Task: estimate the ML-r2SCAN+rVV10 result for monolayer MoSi2N4 supported on vanadium nitride (100).
Answer: unrelaxed interfacial cleavage energy 0.44 J/m2

Q: What does ML-r2SCAN give for Au2Pd5Ba (No. 160)?
A: The bulk modulus K is 113 GPa.

Q: What does ML-r2SCAN give for VIn2SnTePd2 (No. 143)?
A: The G is 28.7 GPa.

Task: estimate the ML-r2SCAN result for InZr36MgGe16N18 (No. 187).
Answer: enthalpy of formation -1.29 eV/atom